| Crystal | Space group | Method | Poisson ratio |
|---|---|---|---|
| monoclinic ZrMn6ZnGe7Pt5 | P2/m | ML-DFT-r2SCAN | 0.313 |
| BaGe2P2 | R-3m | ML-r²SCAN+rVV10 | 0.212 |
| orthorhombic TiV2Au | Ama2 | ML-DFT-r2SCAN | 0.265 |
| Ba3Sn4Bi2 | C2/m | ML-r²SCAN+rVV10 | 0.320 |
| rhombohedral Ti7In2SnN5 | R3m | ML-DFT-r2SCAN | 0.245 |
| orthorhombic Na3AlF6 | Pna21 | ML-r²SCAN+U | 0.288 |
| monoclinic Sm2ZnGa | P21/m | ML-DFT-r2SCAN | 0.277 |
| WRh5Ga2 | I4/mmm | ML-DFT-r2SCAN | 0.298 |
| orthorhombic Sr4Y2Ge5FeO14 | Cmmm | ML-r²SCAN+U | 0.290 |
| triclinic C10H14CoLa8O2 | P-1 | ML-r²SCAN+rVV10 | 0.293 |
| orthorhombic La3Sn2Bi3 | Immm | ML-DFT-r2SCAN | 0.308 |
| orthorhombic AlSrCrMn | Cmm2 | ML-DFT-r2SCAN | 0.225 |
| Ni6S5N5O12 | Cmc21 | ML-DFT-r2SCAN | 0.315 |
| Gd2ZnTiO6 | C2 | ML-r²SCAN+U | 0.323 |
| tetragonal PdMnOSe | P4/nmm | ML-DFT-r2SCAN | 0.355 |
| tetragonal Zr3In2Al | P4/mmm | ML-DFT-r2SCAN | 0.267 |